ML-r²SCAN+rVV10 with HSE06 band edges gives Fm-3m TiN(100) on Ia-3d Y3Al5O12(110) (remark: this method failed a lab check) an electron Schottky barrier of 1.71 eV. ML-r²SCAN+rVV10 with HSE06 band edges gives tetragonal MgSb₂O₆(100) with a rhombohedral NiS(022̄1) overlayer (remark: this method failed a lab check) an electron Schottky barrier of 0.10 eV. ML-r²SCAN+rVV10 with HSE06 band edges gives I4/mmm VNi3(001) on F-43m TiCoSb(110) (remark: this method failed a lab check) an electron Schottky barrier of 0.59 eV. ML-r²SCAN+rVV10 with HSE06 band edges gives cubic BAs(111)B with a cubic TiN(100) overlayer, fit 2 (remark: this method failed a lab check) an electron Schottky barrier of 1.54 eV. ML-r²SCAN+rVV10 with HSE06 band edges gives rhombohedral InBO₃(101̄4) with a hexagonal TaB₂(101̄1) overlayer (remark: this method failed a lab check) an electron Schottky barrier of 1.20 eV. ML-r²SCAN+rVV10 with HSE06 band edges predicts that cubic Li₂O(111) with a hexagonal Pd₂Si(0001) overlayer (remark: this method failed a lab check) has an electron Schottky barrier of 4.16 eV. ML-r²SCAN+rVV10 with HSE06 band edges gives C2/m NbAs2(10-1) on P63/mmc GaSe(0001) (remark: this method failed a lab check) an electron Schottky barrier of 1.26 eV. ML-r²SCAN+rVV10 with HSE06 band edges predicts that cubic SiC₂N₄(111) with an orthorhombic TaB(010) overlayer (remark: this method failed a lab check) has an electron Schottky barrier of 2.49 eV. ML-r²SCAN+rVV10 with HSE06 band edges predicts that monoclinic Zn₃Mo₂O₉(001) with a trigonal HfTe₂(0001) overlayer (remark: this method failed a lab check) has an electron Schottky barrier of 2.14 eV. ML-r²SCAN+rVV10 with HSE06 band edges gives rhombohedral KDyS₂(101̄4) with a cubic Nb(110) overlayer (remark: this method failed a lab check; 4f levels left out) an electron Schottky barrier of 0.38 eV. ML-r²SCAN+rVV10 with HSE06 band edges gives Cmc21 MoP2(111) on F-43m BeSe(110) (remark: this method failed a lab check) an electron Schottky barrier of 1.66 eV. ML-r²SCAN+rVV10 with HSE06 band edges predicts that P6/mmm TaB2(10-11) on I4/mmm Sr2TiO4(001) (remark: this method failed a lab check) has an electron Schottky barrier of 0.07 eV. ML-r²SCAN+rVV10 with HSE06 band edges gives P-6m2 WN(0001) on P-43m Cu3VSe4(100) (remark: this method failed a lab check) an electron Schottky barrier of 0.76 eV. ML-r²SCAN+rVV10 with HSE06 band edges predicts that hexagonal MoTe₂(0001) with a rhombohedral PtCoO₂(011̄2) overlayer (remark: this method failed a lab check) has an electron Schottky barrier of 0.47 eV. ML-r²SCAN+rVV10 with HSE06 band edges predicts that monoclinic BaTi₂O₅(101̄) with an orthorhombic V₃B₄(001) overlayer (remark: this method failed a lab check) has an electron Schottky barrier of 0.30 eV. ML-r²SCAN+rVV10 with HSE06 band edges predicts that Fm-3m Al(100) on P21/m ZrSe3(001) (remark: this method failed a lab check) has an electron Schottky barrier of 0.20 eV. ML-r²SCAN+rVV10 with HSE06 band edges predicts that P63/mmc Cd(10-10) on P4/nmm WO3(001) (remark: this method failed a lab check) has an electron Schottky barrier of -0.60 eV. ML-r²SCAN+rVV10 with HSE06 band edges gives hexagonal MoSe₂(0001) with a hexagonal Ti(101̄0) overlayer (remark: this method failed a lab check) an electron Schottky barrier of 0.65 eV. ML-r²SCAN+rVV10 with HSE06 band edges predicts that hexagonal AlN(101̄0) with a cubic RuAl(111) overlayer (remark: this method failed a lab check) has an electron Schottky barrier of 3.03 eV. ML-r²SCAN+rVV10 with HSE06 band edges gives rhombohedral Ca₂Pt₃O₈(0001) with an orthorhombic ScGe(001) overlayer (remark: this method failed a lab check) an electron Schottky barrier of 0.95 eV. ML-r²SCAN+rVV10 with HSE06 band edges gives tetragonal LaCuOSe(101) with an orthorhombic Cu₃Ge(100) overlayer (remark: this method failed a lab check) an electron Schottky barrier of 1.84 eV. ML-r²SCAN+rVV10 with HSE06 band edges gives Fd-3m YIr2(111) on Fddd RuGa2(001) (remark: this method failed a lab check) an electron Schottky barrier of 0.89 eV. ML-r²SCAN+rVV10 with HSE06 band edges gives monoclinic In₆S₇(001) with an orthorhombic CuTe(001) overlayer (remark: this method failed a lab check) an electron Schottky barrier of 0.29 eV. ML-r²SCAN+rVV10 with HSE06 band edges gives orthorhombic Bi₂O₂S(021) with an orthorhombic CuSe₂(101) overlayer (remark: this method failed a lab check) an electron Schottky barrier of 0.53 eV.